Surrogate-model predictions for materials that may not exist (not simulated directly):

With ML-DFT-r2SCAN, we obtain for As2 Ge1 Ir2 O11 Sr1 (P-3m1) a Debye temperature θD from the average phonon frequency of 764 K.
With ML-DFT-r2SCAN, we obtain for Sc3Ni2AuSnSb2 (P3m1) a Debye temperature θD from the average phonon frequency of 310 K.
Calculations on Ti6Ge5 (R-3m) with ML-DFT-r2SCAN yield a Debye temperature θD from the average phonon frequency of 390 K.
Calculations on Mn1 Pb1 Se2 (Cmcm) with ML-r²SCAN+rVV10 yield a Debye temperature θD from the average phonon frequency of 217 K.
With ML-DFT-r2SCAN, we obtain for H4 Na2 Pd1 (I4/mmm) a Debye temperature θD from the average phonon frequency of 1265 K.
With ML-DFT-r2SCAN, we obtain for HfTiP2 (R-3m) a Debye temperature θD from the average phonon frequency of 455 K.
Calculations on Rb3BP2 (C2/c) with ML-r²SCAN+rVV10 yield a Debye temperature θD from the average phonon frequency of 380 K.
With ML-DFT-r2SCAN, we obtain for MgBeGeS4 (Cm) a Debye temperature θD from the average phonon frequency of 534 K.
Calculations on Pt4 Th3 (I-43d) with ML-r²SCAN+rVV10 yield a Debye temperature θD from the average phonon frequency of 160 K.
With ML-DFT-r2SCAN, we obtain for F1 S1 Y1 (P4/nmm) a Debye temperature θD from the average phonon frequency of 442 K.
With ML-DFT-r2SCAN, we obtain for Au7Sn3 (C2/m) a Debye temperature θD from the average phonon frequency of 146 K.
Calculations on As1 Au1 Se2 (Pnma) with ML-r²SCAN+rVV10 yield a Debye temperature θD from the average phonon frequency of 247 K.
Calculations on N5 Nb4 (I4/m) with ML-DFT-r2SCAN yield a Debye temperature θD from the average phonon frequency of 711 K.
With ML-DFT-r2SCAN, we obtain for Ag3 Na1 O2 (Fd-3m) a Debye temperature θD from the average phonon frequency of 399 K.
With ML-DFT-r2SCAN, we obtain for Mn4 Pd1 Se8 Si1 (P4122) a Debye temperature θD from the average phonon frequency of 299 K.
With ML-DFT-r2SCAN, we obtain for Ni3 S4 (P63/m) a Debye temperature θD from the average phonon frequency of 471 K.
Calculations on La1 O3 Y1 (C2/c) with ML-DFT-r2SCAN yield a Debye temperature θD from the average phonon frequency of 543 K.
With ML-r²SCAN+rVV10, we obtain for Na2 Te1 (R-3m) a Debye temperature θD from the average phonon frequency of 232 K.
Calculations on O3 Si1 Te1 (P21) with ML-DFT-r2SCAN yield a Debye temperature θD from the average phonon frequency of 838 K.
With ML-r²SCAN+U, we obtain for Ag8 Ba1 Co2 O32 Ru9 (P-62m) a Debye temperature θD from the average phonon frequency of 639 K.
Calculations on Ag2CdSiTe3Se (P1) with ML-r²SCAN+rVV10 yield a Debye temperature θD from the average phonon frequency of 251 K.
With ML-DFT-r2SCAN, we obtain for P4 Si1 Sn1 Zn2 (I-4) a Debye temperature θD from the average phonon frequency of 484 K.
Calculations on As1 Ge1 In1 Na2 Si1 (Cm) with ML-r²SCAN+rVV10 yield a Debye temperature θD from the average phonon frequency of 309 K.
With ML-DFT-r2SCAN, we obtain for Au6 Ca4 O12 S1 (P21/c) a Debye temperature θD from the average phonon frequency of 631 K.
Calculations on Br6 Ca1 Cs4 (R-3c) with ML-r²SCAN+rVV10 yield a Debye temperature θD from the average phonon frequency of 155 K.
Calculations on Nb2 O8 V3 (C2/m) with ML-r²SCAN+U yield a Debye temperature θD from the average phonon frequency of 717 K.
With ML-DFT-r2SCAN, we obtain for Ba4 Nb1 O12 Te3 (R-3m) a Debye temperature θD from the average phonon frequency of 512 K.
With ML-DFT-r2SCAN, we obtain for Al1 Ca2 F1 O9 Ti1 Zr2 (P1) a Debye temperature θD from the average phonon frequency of 700 K.
Calculations on Zn2MnGeS4 (P321) with ML-DFT-r2SCAN yield a Debye temperature θD from the average phonon frequency of 377 K.
With ML-DFT-r2SCAN, we obtain for Cr1 Pt2 (Immm) a Debye temperature θD from the average phonon frequency of 289 K.
With ML-r²SCAN+U, we obtain for F6 Mo1 Ni1 (P-1) a Debye temperature θD from the average phonon frequency of 560 K.
With ML-DFT-r2SCAN, we obtain for N4 Sr4 Ti1 (Pnma) a Debye temperature θD from the average phonon frequency of 517 K.